Machine-learning estimates, not calculations

When a pair made of a Cr interstitial and a Li interstitial in monoclinic HfO2 is calculated with ML-predicted HSE06, the association energy (energy released on pairing) for Cr_i^{0} + Li_i^{+} -> (Cr_i-Li_i)^{+} is 0.25 eV.
When a pair made of a substitutional Mg impurity and a Li interstitial in diamond (C) is calculated with estimated HSE06, the association energy (energy released on pairing) for neutral pair from neutral constituents is 5.93 eV.
We ran surrogate HSE06 on a pair made of N at the O position and Zn at the Si position in alpha-quartz SiO2 (P3221) and found that its association energy (energy released on pairing) for N_O^{0} + Zn_Si^{0} -> (N_O-Zn_Si)^{0} is 2.73 eV.
When C on N's site next to Cu on Ga's site in wurtzite GaN (P63mc) is calculated with estimated HSE06, the association energy (energy released on pairing) for neutral pair from neutral constituents is 1.07 eV.